Estimates, from a fitted model

For each compound: ML-estimated band gap [electronvolts]; ML-estimated thermal conductivity [W/(m K)]; ML-estimated mean atomic volume [Å³]
KLi₂Sb: 1.49 2.96 25.6
IrC₃S₃: 2.49 6.7 20.0
Ta₀.₄₈Hf₀.₅N₀.₅O₁.₅₂: 2.23 3.29 11.42
Cs₂HgAu₄O₄: 2.23 0.80 22.7
CeAg₈BGeS₉: 1.70 0.357 20.6
Ti0.98Al0.02O2: 3.22 6.7 10.71
Cs₄PdSb₂F₁₂: 2.56 0.63 20.9
SrCu₂SiSe₄: 2.44 0.75 23.1
CrCl₂O₃F₂: 2.33 1.47 17.08
Te2SiZn2Se2: 2.08 1.93 26.4
Ba₃La₃B₅O₁₅: 5.77 2.40 13.62
Ga₄GeS₇: 3.22 1.75 22.0
K₃TmSi₂S₇: 3.47 0.91 25.4
Al₂Hg₅Te₈: 0.87 0.70 32.0
Na5As(S2Cl)2: 3.01 0.96 23.0
Cr₄Y₂O₁₅ (space group P1̄): 2.28 2.65 14.80